Learned estimates of DFT results for possibly hypothetical materials.

Task: estimate the ML model of a learned potential result for amorphous Ga7Ge29Si10S54.
Answer: density 2.99 g/cm³

Task: estimate the ML model of a learned potential result for non-crystalline Si-Ti-O-N (cation ratio Si:Ti = 91:9, N/(N+O) = 0.19).
Answer: density 2.46 g/cm³

Q: What does an ML model of a learned potential give for non-crystalline YScSiO$_{x}$ (Y:Sc:Si = 60:24:16)?
A: The density is 4.47 g/cm³.

Task: estimate the ML model of a learned potential result for amorphous Si92Sr8 oxide.
Answer: density 2.38 g/cm³

Q: What does an ML model of a learned potential give for amorphous Si63Sc28Al9 oxynitride with 17% N?
A: The density is 2.81 g/cm³.

Q: What does an ML model of a learned potential give for non-crystalline Ta-Si-Ti-O-N (cation ratio Ta:Si:Ti = 56:38:6, N/(N+O) = 0.15)?
A: The density is 5.19 g/cm³.

Q: What does an ML model of a learned potential give for amorphous Y41Al37Si22 oxide?
A: The density is 3.83 g/cm³.

Task: estimate the ML model of a learned potential result for amorphous Sb12S80Te8.
Answer: density 3.02 g/cm³

Task: estimate the ML model of a learned potential result for non-crystalline Ge–Si–Sb–Se–S (16 at.% Ge, 26 at.% Si, 10 at.% Sb, 11 at.% Se and 37 at.% S).
Answer: density 2.89 g/cm³

Task: estimate the ML model of a learned potential result for non-crystalline La-Si-Ti-O-N (cation ratio La:Si:Ti = 59:34:7, N/(N+O) = 0.23).
Answer: density 5.16 g/cm³

Q: What does an ML model of a learned potential give for non-crystalline TaAlMgTiO$_{x}$ (Ta:Al:Mg:Ti = 35:32:23:10)?
A: The density is 5.15 g/cm³.

Task: estimate the ML model of a learned potential result for non-crystalline Ge–Si–Te–Se (39 at.% Ge, 6 at.% Si, 35 at.% Te and 20 at.% Se).
Answer: density 4.87 g/cm³

Q: What does an ML model of a learned potential give for non-crystalline Ga–Ge–Te–S (22 at.% Ga, 31 at.% Ge, 35 at.% Te and 12 at.% S)?
A: The density is 4.90 g/cm³.

Q: What does an ML model of a learned potential give for non-crystalline Si–Te–Se (4 at.% Si, 35 at.% Te and 61 at.% Se)?
A: The density is 4.69 g/cm³.

Q: What does an ML model of a learned potential give for non-crystalline SiAlLaO$_{x}$ (Si:Al:La = 72:15:13)?
A: The density is 2.81 g/cm³.

Q: What does an ML model of a learned potential give for amorphous As29S5Se42Te24?
A: The density is 4.59 g/cm³.

Task: estimate the ML model of a learned potential result for non-crystalline SiTiAlO$_{x}$ (Si:Ti:Al = 43:34:23).
Answer: density 2.81 g/cm³

Task: estimate the ML model of a learned potential result for non-crystalline Ta-Al-Si-O-N (cation ratio Ta:Al:Si = 54:23:23, N/(N+O) = 0.4).
Answer: density 5.88 g/cm³

Task: estimate the ML model of a learned potential result for non-crystalline MgGaSrO$_{x}$ (Mg:Ga:Sr = 43:32:25).
Answer: density 3.84 g/cm³

Q: What does an ML model of a learned potential give for amorphous Se22Si16S62?
A: The density is 2.24 g/cm³.

Task: estimate the ML model of a learned potential result for non-crystalline As–Sb–Se (21 at.% As, 19 at.% Sb and 60 at.% Se).
Answer: density 4.70 g/cm³

Task: estimate the ML model of a learned potential result for non-crystalline Ge–As–Se (45 at.% Ge, 2 at.% As and 53 at.% Se).
Answer: density 4.58 g/cm³

Q: What does an ML model of a learned potential give for non-crystalline Si–Sb–Te–Se (29 at.% Si, 23 at.% Sb, 12 at.% Te and 36 at.% Se)?
A: The density is 4.21 g/cm³.

Q: What does an ML model of a learned potential give for non-crystalline SiAlMgO$_{x}$ (Si:Al:Mg = 52:28:20)?
A: The density is 2.49 g/cm³.